Machine-learning estimates, not calculations

Compound	Method	Remark	Result
Fm-3m Ag(111) on Pnma SrIn2O4(100)	ML-r2SCAN+rVV10	this method failed a lab check: work of separation	work of interfacial separation 1.44 J/m²
I4/mcm CuAl2(110) on R-3m RbSmS2(0001)	ML-r2SCAN+rVV10	this method failed a lab check: work of separation	work of interfacial separation 0.28 J/m²
orthorhombic perovskite-type LaGaO$_{3}$(010) with a CuPd(110) overlayer	ML-r2SCAN+rVV10	this method failed a lab check: a work of adhesion's change between two substrates	work of separation (WoS) 1.88 J/m²
film of InP(100) (F$\bar{4}$3m) on SnF$_{3}$(110) (Fm$\bar{3}$m)	ML-r2SCAN+rVV10	-	work of interfacial separation 0.67 J/m²
film of NdS(100) (Fm$\bar{3}$m) on Au(111) (Fm$\bar{3}$m)	ML-r2SCAN+rVV10	-	work of interfacial separation 1.75 J/m²
film of CrO$_{2}$(101) (P4$_{2}$/mnm) on ZnO(10$\bar{1}$0) (P6$_{3}$mc)	ML-r2SCAN+rVV10	this method failed a lab check: work of separation	work of interfacial separation 1.32 J/m²
film of V$_{8}$N(100) (P4$_{2}$/mnm) on Cs(110) (Im$\bar{3}$m)	ML-r2SCAN+rVV10	-	work of interfacial separation 0.84 J/m²
P6/mmm NbAu2(11-20) on P-3m1 PtTe2(0001)	ML-r2SCAN+rVV10	-	work of interfacial separation 1.63 J/m²
film of Pt$_{2}$Si(112) (I4/mmm) on Ti$_{5}$Se$_{4}$(100) (I4/m)	ML-r2SCAN+rVV10	-	work of interfacial separation 1.21 J/m²
film of MoP(0001) (P$\bar{6}$m2) on ZrAl$_{3}$(001) (I4/mmm)	ML-r2SCAN+rVV10	-	work of interfacial separation 4.88 J/m²
film of B$_{6}$As(01$\bar{1}$2) (R$\bar{3}$m) on MoS$_{2}$(0001) (P6$_{3}$/mmc)	ML-r2SCAN+rVV10	-	work of interfacial separation 1.13 J/m²
orthorhombic perovskite-type LaScO$_{3}$(001) with a Pb(111) overlayer	ML-r2SCAN+rVV10	this method failed a lab check: a work of adhesion's change between two substrates	work of separation (WoS) 0.59 J/m²
WSi-terminated W5Si3-type W$_{5}$Si$_{3}$(110) with a Rh(001) overlayer	ML-r2SCAN+rVV10	this method has passed no lab check, and failed one on pairs that react	work of separation (WoS) 5.67 J/m²
film of ScSi(111) (Cmcm) on MgAg(100) (Pm$\bar{3}$m)	ML-r2SCAN+rVV10	-	work of interfacial separation 1.94 J/m²
film of ZnSiN$_{2}$(010) (Pna2$_{1}$) on CaCN$_{2}$(01$\bar{1}$2) (R$\bar{3}$m)	ML-r2SCAN+rVV10	-	work of interfacial separation 1.28 J/m²
film of Cu$_{2}$SnTe$_{3}$(010) (Imm2) on Nb$_{3}$B$_{2}$(100) (P4/mbm)	ML-r2SCAN+rVV10	-	work of interfacial separation 2.9 J/m²